Task: estimate the ML-DFT (r2SCAN) result for monoclinic thallium strontium ruthenium oxide (TlSr$_2$RuO$_6$) [P2$_1$/c].
Answer: hole effective mass 2.33 mₑ

Task: estimate the ML-r2SCAN with HSE06 band edges result for a Si-for-Ga substitution (Si$_{Ga}$) in rhombohedral gallium aluminum oxide (GaAlO$_3$) [R32] (remark: further charges may be stable).
Answer: (+1/0) donor level above the valence band 5.99 eV

Task: estimate the ML-DFT (r2SCAN) result for ZrTi3 [P6/mmm].
Answer: formation energy per atom 0.05 eV/atom

Task: estimate the ML-DFT (r2SCAN) result for triclinic MgSn$_6$Hg$_6$Sb$_3$P$_{11}$ [P$\bar{1}$].
Answer: κ$_L$ (avg., isotopically pure, 300 K, r2SCAN-BTE) 0.54 W/m·K

Q: What does ML-DFT (r2SCAN) give for monoclinic KAlZn$_6$Pb$_3$F$_{22}$ [P2$_1$/c]?
A: The average electron effective mass is 1.20 mₑ.

Task: estimate the ML-hybrid DFT (HSE06) result for Ta2Cr2O11 [R-3m].
Answer: electronic part of the relative permittivity (ε$_{el}$) 4.28

Task: estimate the ML-DFT (r2SCAN) result for Zr$_3$Pd on top of a-HfO$_2$ (remark: a learned potential made the glass).
Answer: unrelaxed work of adhesion 3.48 J/m2

Task: estimate the ML-DFT (r2SCAN) result for the (10-12) surface of LuAlTeO6 [P-31c].
Answer: surface formation energy 1.46 J/m2

Task: estimate the ML-r2SCAN+rVV10 result for a TaN (10$\bar{1}$0) (P$\bar{6}$m2)/palmierite-type Ba$_3$V$_2$O$_8$ (01$\bar{1}$2) stack (remark: this method failed a lab check).
Answer: work per unit area to separate the interface into two free surfaces 0.81 J/m2

Task: estimate the ML-DFT (r2SCAN) result for the (111) surface of Ba2MgAg3 [Fmmm].
Answer: surface formation energy 0.50 J/m2

Task: estimate the ML-DFT (r2SCAN) result for Ta$_3$Zr on top of a-HfO$_2$, with 7 O/nm² at the interface (remark: a learned potential made the glass).
Answer: unrelaxed work of adhesion 2.97 J/m2

Q: What does ML-DFT (r2SCAN) give for a (10$\bar{1}$1)-oriented hexagonal intermetallic LaAuCu surface [P$\bar{6}$m2]?
A: The vacuum work function is 3.10 eV.

Task: estimate the ML-r2SCAN with HSE06's shift result for amorphous silicon lanthanum oxynitride (Si$_{0.88}$La$_{0.12}$O$_{1.293}$N$_{0.431}$) (remark: a learned potential made the glass; this method failed a lab check).
Answer: predicted optical band gap (Tauc) 5.42 eV

Q: What does ML-DFT (r2SCAN) give for the (510) facet of orthorhombic scandium nickel hydride (ScNiH$_4$) [Cmc2$_1$]?
A: The vacuum work function is 3.76 eV.

Task: estimate the ML-DFT (r2SCAN) result for orthorhombic Cs$_7$Li$_{10}$ScBi$_2$S$_{34}$ [Pmc2$_1$].
Answer: electronic contribution to the dielectric constant from r2SCAN 4.37

Q: What does ML-hybrid DFT (HSE06) give for the (100) surface of InAl7O12 [P-1] (from the bulk band edges)?
A: The ionization potential is 8.54 eV.